- rhombohedral Bi (R-3m), ruthenium dissolved at low concentration: ML-r²SCAN+rVV10 enthalpy of solution from the pure element 2.42 eV
- SrCaV2O7 (Pnma), Ca migration by the vacancy mechanism, charge: 2, path: the easiest: ML-HSE06 on a learned potential's paths migration energy ΔE_m 1.30 eV
- rhombohedral AgBi4Na3Se8 (R-3m): ML-r²SCAN+rVV10 G-modulus 24.0 GPa
- monoclinic FeLa4OS6 (Cm), (001) slab: ML-r²SCAN surface energy γ 0.62 J m⁻²
- Tl4PbCu3 (P3m1): ML-r²SCAN r2SCAN plasma frequency 4.98 eV
- Cu3Sn(001) contact to ZnSe(110): ML-r²SCAN+rVV10 with HSE06 band edges (remark: this method failed a lab check) Schottky barrier height for electrons 0.99 eV
- ScIr on Ge(001): ML-r²SCAN interfacial energy 0.69 J m⁻²
- amorphous B0.7Hf0.3O1.65 on 4H-SiC: ML-r²SCAN with hybrid band edges (remark: a learned potential made the glass; this method failed a lab check) conduction band lineup (B0.7Hf0.3O1.65 measured from 4H-SiC) 2.13 eV
- rhombohedral La8SSb3Te4 (R-3m): ML-HSE06 predicted band gap E_g 0.00 eV
- Ti4AlV2Te (C2/m): ML-r²SCAN bare plasma frequency ω_pl 1.70 eV
- a-Al0.53Si0.41Sc0.06OxNy (N/(N+O) = 0.26): ML-r²SCAN (remark: a learned potential made the glass) predicted E_g including tail states 3.30 eV
- a-Hf0.62Ca0.18B0.11La0.09OxNy (N/(N+O) = 0.42): ML-r²SCAN with HSE06's shift (remark: a learned potential made the glass; this method failed a lab check) predicted E_g (Tauc) 3.50 eV
- Pt(001)/Ta-terminated Ta2B(001) (CuAl2 structure): ML-r²SCAN+rVV10 (remark: this method failed a lab check) reversible work per unit area to separate the interface into two free surfaces 6.30 J m⁻²
- bcc Ta, vanadium dissolved at low concentration: ML-r²SCAN enthalpy of solution from the pure element 0.31 eV
- monoclinic Al9MgRh6Sb48Y4 (P2/m): ML-r²SCAN ΔH_f -0.33 eV/atom
- NdTe(100) contact to BaSe(100): ML-r²SCAN+rVV10 with HSE06 band edges (remark: this method failed a lab check; 4f levels left out) Schottky barrier height for electrons 0.21 eV
- a-HfO2-La2O3-Al2O3-SiO2 (21.7 mol% La2O3, 9.9 mol% Al2O3 and 6.6 mol% SiO2, balance HfO2): ML-r²SCAN with HSE06's shift (remark: a learned potential made the glass; this method failed a lab check) predicted E_g (Tauc) 5.62 eV
- Ga3Nb12AsO36 (Cm): ML-r²SCAN G-modulus 65 GPa
- Cr6Zn5In (P-4m2): ML-r²SCAN bare plasma frequency ω_pl 3.02 eV
- amorphous Si54Mg27B10Ca9 oxynitride with 5% N: ML-r²SCAN with HSE06's shift (remark: a learned potential made the glass; this method failed a lab check) predicted E_g (Tauc) 6.18 eV
- tetragonal Co2Fe4In3Na6 (P4/mbm): ML-PBEsol predicted band gap E_g 0.00 eV
- CoAl(110)/BaO-terminated BaSnO3(001) (cubic perovskite structure): ML-r²SCAN+rVV10 with HSE06 band edges Schottky barrier height for electrons -0.40 eV
- Si17H9Cl2NO3Pb (P-1), (100) surface, from the bulk band edges: ML-HSE06 IP 5.71 eV
- crystalline RuIr on top of a-HfSiO4, with 2 O/nm² at the interface: ML-r²SCAN (remark: a learned potential made the glass; this method failed a lab check) effective work function 5.38 eV